# Predictions of a model fitted to DFT for real and hypothetical materials

We ran ML-r2SCAN+rVV10 on Cs2Cu2SnTe4 (space group C222, #21) and found that its average lattice thermal conductivity κL at 300 K without isotope scattering (Boltzmann transport equation, r2SCAN) is 0.9 W/m·K.
We ran ML-r²SCAN on Sc4AuCSb (space group Cmcm, #63) and found that its plasma frequency ωp is 1.3 eV.
When KTaSb2O6(010) surface (space group Pc, #7) is calculated with ML-r²SCAN, the VBM depth below vacuum is 5.5 eV.
We ran ML-r2SCAN+rVV10 on amorphous Lu38W36Zr26 oxide (remark: a learned potential made the glass) and found that its Young's modulus E is 78 GPa.
We ran ML-r²SCAN on Na2MnRh2S6 (space group C2/m, #12) and found that its compression modulus is 50 GPa.
When the interface between Ni3Si and GaP(110) is calculated with ML-r²SCAN, the specific interface energy γi is 1.1 J m⁻².
We ran ML-HSE06 + SOC on Ge0.875Sn0.125/Si0.9375Ge0.0625 on Si(110) (remark: this method failed a lab check) and found that its valence band step from Si0.9375Ge0.0625 to Ge0.875Sn0.125 is 1.3 eV.
We ran ML-r²SCAN on largely disordered W3La on amorphous ZrO2 (remark: a learned potential made the glass; this method failed a lab check) and found that its EWF is 3.6 eV.
When the interface between IrGa and Si(001), with interfacial Mo is calculated with ML-r2SCAN with HSE06 band edges (remark: this method failed a lab check), the n-type Schottky barrier height is 0.6 eV.
We ran ML-r2SCAN+rVV10 with HSE06 band edges on P3m1 CuScS2(11-20) on Fd-3m La2Zr2O7(110) and found that its valence band step from La2Zr2O7 to CuScS2 is 2.8 eV.
We ran ML-r2SCAN+rVV10 on P63/mmc Mg(0001) on a Pnnm FeP2(001) substrate, coincidence cell 4 (remark: this method failed a lab check) and found that its work of separation is 2.4 J m⁻².
When amorphous Ba8Sb9Te83 is calculated with ML-r2SCAN+D3 (remark: a learned potential made the glass), the predicted gap without tail states is 1.0 eV.